Properties predicted by machine learning for materials that may not exist (not simulated directly)

* Pa3Re3RuBr16Cl5 [P1]: ML-r2SCAN+rVV10 shifted to the HSE06 gap onset of direct absorption at 10 per μm 2.16 eV
* CrO2(100)/BaMg2P2(10-11) junction: ML-r2SCAN+rVV10 shortest distance across 1.88 Å
* Y4AsSbSe2 [P2/m, No. 10]: ML-r2SCAN+rVV10 elastic constant (C33) 123 GPa
* Ba4Ti2Ni2O9 [P-1, No. 2]: ML-r2SCAN+U electron mass (along c) 2.45 m_e
* Zn3Ni3(PO4)4 [P1]: ML-DFT-r2SCAN volume 11.2 Å³ per atom
* NaSbGeO4 [Pnma, No. 62]: ML-r2SCAN+U and HSE06 reflectance below the gap 0.088
* Ba2CoTaO6 [P21/c, No. 14], at 300 K: ML-r2SCAN+U frequency below which heat is carried (50%) 59.3 cm-1
* Na5ScS4 [P21/m]: ML-DFT-r2SCAN vibrational free energy (600 K) -145 meV/atom